Rough figures, taken from calculations and perturbed at random.

Approximate HSE06+SOC valence band offset Ev(first layer) − Ev(second layer) for the junction between AlxGa1−xAs (x = 0.6875) and InxGa1−xP (x = 0.375), coherently strained to (001)-oriented GaAs: about 0.0 eV.
The most negative segregation energy for F in Ag at 850 K, according to approximate r²SCAN, is about -0.86 eV.
According to approximate PBE0, the Eb (> 0 is attractive) for (La_Hf-Sc_Hf)× from La_Hf× + Sc_Hf× for the complex formed by a La dopant on a Hf site and a Sc dopant on a Hf site in monoclinic ordered Hf0.5Zr0.5O2 (Pc, modeled as an ordered alloy) (remark: the host may rearrange around La_Hf–Sc_Hf(0)) equals 1.4 eV.
Question: For the 2D heterostructure HfSSe/zirconium disulfide, what is the conduction band offset Ec(top layer) − Ec(bottom layer) in approximate r2SCAN+rVV10 with HSE06 band edges? Answer: -0.4 eV.
Applied to the complex formed by a substitutional N atom and a substitutional S atom in cubic C (carbon) (Fd-3m), approximate HSE gives the Eb (> 0 is attractive) for neutral pair from neutral constituents as 2.73 eV.
The value we adopt for the approximate r2SCAN with HSE06 band edges Schottky barrier Φp of Nb6C5 on top of germanium(111) (remark: this method failed its lab check) is about 0.14 eV.
Applied to Si in place of Ge at the interface of GaAs on Ge(001) (1.55×10¹⁴ per cm²), approximate r²SCAN gives the shift in band alignment of GaAs with respect to germanium as -0.02 eV.
For PbI2 on SiH, we find the approximate r2SCAN+rVV10 with HSE06 band edges conduction band offset Ec(top layer) − Ec(bottom layer) to be -1.42 eV.
Question: For germanium substituted for aluminum or gallium at the interface between Al0.25Ga0.75As and the GaAs(001) substrate (1.56×10¹⁴ atoms/cm²), what is the energy at the Ga site in bulk GaAs relative to the main interface site in approximate r²SCAN? Answer: about 0.05 eV.
For the 2D heterostructure hafnium triselenide/tin disulfide, the approximate r2SCAN+rVV10 with HSE06 band edges conduction band offset Ec(top layer) − Ec(bottom layer) is about 0.4 eV.
The approximate HSE functional places the metastable trap depth Ec − Et (3+/2+) for the complex formed by an As dopant on a Ge site and a N dopant on an O site in rutile germania (P4_2/mnm) at about 3.35 eV.
Note on the complex formed by a Ca dopant on a Zr site and a N dopant on an O site in monoclinic zirconium dioxide (P2_1/c) (remark: the host may rearrange around Ca_Zr–N_O(0); Ca_Zr–N_O(-1) has rearranged away from the named sites; the host may rearrange around Ca_Zr–N_O(-1)): trap level Et − Ev (0/−) with approximate PBE0 is 2.71 eV.
Approximate r²SCAN impurity segregation energy (interface minus bulk In0.5Ga0.5P) for tellurium substituted for arsenic or phosphorus at the interface between In0.5Ga0.5P and the GaAs(001) substrate (1.56×10¹⁴ atoms/cm²): about 0.0 eV.
Entry for β-AlGaO3/β-Al0.75In0.25GaO3 on β-Ga2O3(−201): approximate dielectric-dependent hybrid+SOC conduction band offset Ec(second layer) − Ec(first layer) = about -0.08 eV.
